The room-temperature ML-estimated band gap in K0.2Rb0.8TeI3 is 1.25 eV.
The room-temperature ML-estimated band gap in Pr3Si2Se8Br is 1.88 eV.